Machine-learning estimates, not calculations

ML-predicted r²SCAN+rVV10 predicts that R-3c Ga2O3(01-12) on Pnma Sr2Ge(100) has a work per unit area to separate the interface into two free surfaces of 1.44 J m-2.

ML-predicted r²SCAN+rVV10 gives orthorhombic Nb₂B₃(010) deposited on trigonal Ni₂In₃(101̄0) a work per unit area to separate the interface into two free surfaces of 3.56 J m-2.